Estimates, from a fitted model

For each compound: ML-estimated Debye temperature [K]; ML-estimated bulk modulus [gigapascals]
Zr₂B = 420, 130
FeAl₂ = 600, 130
BaRhP = 250, 90
ordered Na₀.₅Li₂.₅Sb₂ = 240, 27
Al₀.₅₃Ga₂.₄₇Ni₂ = 410, 130
Cr3Co = 530, 200
TaSe₁.₀₆Te₀.₉₄ = 170, 45
CrNi2C (Fm-3m) = 430, 220
orthorhombic ZrPt₀.₉₅Ni₀.₀₅Ge (#62) = 350, 180
YB2Cu2Se2O4 (I4/mmm) = 290, 60
Fe₀.₃₂Al₁.₆₈ = 500, 110
cubic LaGeRu₂ (#225) = 270, 130
Ge₄Ni = 340, 100
Hf₀.₄₂Mo₁.₅₈P = 430, 230
AlS₀.₇₅O₂.₂₅Yb = 470, 160
Ba₂BiMoO₆ = 310, 100